Estimates, from a fitted model

For each compound: ML-estimated transverse sound velocity v_T [m/s]; ML-estimated melting temperature T_m [K]; ML-estimated compression modulus [GPa]; ML-estimated heat of formation [eV/atom]
Eu0.92Ni4N2.66Sn9.34, 2383, 1088, 105, -0.29
RbSrZn3Sb3, 1601, 1101, 32.0, -0.51
CaBe2Sb2, 2715, 1476, 57, -0.43
Ta2O, 2806, 2598, 271, -1.38
Mo8W3, 3199, 2902, 279, -0.03
PtSe1.6O0.4 (P-3m1), 1805, 1138, 58, -0.38
MgCuSe2, 1932, 1215, 59, -0.78
Mn1.0282Sc0.0428Ag0.02Zn0.009Te, 1887, 1328, 38.3, -0.54
Cu2.78Ag0.22SbSe4, 1958, 859, 62, -0.22
Rb2TlF5, 1477, 916, 28.1, -2.47
CsNa2I3 (R-3), 1299, 825, 13.2, -1.58
Ca3I2Cl12, 1608, 591, 15.2, -1.56
RbLaS0.1O1.9, 2569, 1843, 66, -2.88
Yb0.1Y0.9, 2144, 1454, 38.9, -0.06
Ba14MgBi11, 1535, 1397, 30.0, -1.05
Na11In6Bi9, 1336, 630, 25.3, -0.34
MgPr2Si2, 3127, 1734, 70, -0.73
RbSnTaSe5, 1462, 1057, 19.4, -0.82
Nb2GaSe, 2889, 1744, 139, -0.61
Y3Nd5O12 (Ia-3d), 3147, 2417, 137, -3.81
BFeCl5, 1873, 506, 15.4, -1.14
LuPd0.9Co0.1Sb, 2221, 1656, 102, -1.07
La0.18Sr0.82B6, 5861, 2756, 162, -0.45
Zr0.8Ti0.2, 2354, 1680, 89, -0.05